ML-r2SCAN+rVV10 with HSE06 band edges gives Fm-3m TiN(100) on P4/nmm SrTiN2(001) (remark: this method failed a lab check) an electron barrier of 0.06 eV. ML-r2SCAN with HSE06's shift gives amorphous Al₀.₇₇Lu₀.₁₈Nb₀.₀₅O₁.₅₅ (remark: a learned potential made the glass; this method failed a lab check) a predicted Tauc gap of 4.71 eV. ML-DFT (r2SCAN) predicts that W₄Al₅Ga (P4/mmm) has a predicted band gap of 0.00 eV. ML-r2SCAN+rVV10 predicts that TiN(001) on Mo-ended MoC(0001) (tungsten carbide structure) (remark: this method failed a lab check) has a work of separation of 2.71 J/m². ML-r2SCAN on a learned potential's paths predicts that V migration by the interstitial mechanism in K2CuVSe2S2 (Fdd2) (charge: 1, path: the easiest) has a migration barrier of 0.83 eV. ML-DFT (r2SCAN) gives Rh and Zr on each other's sites in Mg3Zr5Ir6Rh4 (I-43m) (charge: 0) an energy to exchange two nearby atoms of 2.29 eV. an ML model of an optimally tuned hybrid with spin-orbit coupling predicts that Ga₃Si₃As₃Se₇ (P3̄1m) has a predicted band gap of 1.55 eV. ML-DFT (r2SCAN) gives a neutral Re vacancy in V12ReRu3 (Cmmm) (Re-rich) a defect formation energy of 4.01 eV.